Estimates, from a fitted model

For each compound: ML-estimated volume per atom [Å³]; ML-estimated formation enthalpy [eV per atom]; ML-estimated thermal expansion coefficient [10⁻⁶ K⁻¹]; ML-estimated tensile modulus [GPa]; ML-estimated thermal conductivity k [W m⁻¹ K⁻¹]
SrCuPO4F, 12.13 -2.7 11.1 110 2.3
HfP2C3NO6F, 17.09 -1.8 7.9 42 3.9
EuMnGe, 22.7 -0.57 16.9 80 2.9
Cs2Zn3P4H4Se12, 25.8 -0.49 22.8 23 0.9
H3I4O2F3, 18.68 -0.80 31.3 20 0.9
BaKFe2F9, 14.55 -3.1 17.2 58 1.8
Na4V4P4TeO25, 12.61 -2.3 12.9 78 2.8
KInSn2O6, 13.82 -2.0 8.5 150 5.9
Rb4As3S2O, 31.4 -1.0 27.3 23 0.68
Ta4MnO8, 11.82 -2.6 6.6 210 3.2
CaLa5MgNbO12, 14.43 -3.5 10.6 160 1.5
O0.68Se0.32, 14.88 -0.75 26.2 33 2.8
CaNiF6, 12.90 -2.5 22.3 41 2.3
Ge6FeSH4N3O4, 14.82 -0.73 10.9 55 2.3
Bi10S2Br15, 31.9 -0.63 26.9 24 0.45
CuHgTe0.8Se0.2Cl, 25.4 -0.45 15.4 37 0.47